Learned estimates of DFT results (not simulated directly):

[ML-DFT-r2SCAN] MgW2CN2 in No. 166, neutral C vacancy (VC), C-rich: ΔE_f = 1.18 eV
[ML-DFT-r2SCAN] amorphous As64Sc23Ta13 oxide (remark: a learned potential made the glass): energy of formation per atom = -2.40 eV atom⁻¹